Machine-learning estimates for real and hypothetical materials (not calculations).

According to ML-r2SCAN with HSE06 band edges, a Cr_Ga center in LaGaO3 (lanthanum gallate) (R-3c, no. 167) (in the growth that favours it most) (remark: further charges may be stable) has a formation energy with Fermi level in mid gap of -0.08 eV.

According to ML-r2SCAN, a V_N⁰ center in Ba3Ge4IrN5 (I-4, no. 82) (N-rich) has a defect formation energy of 0.84 eV.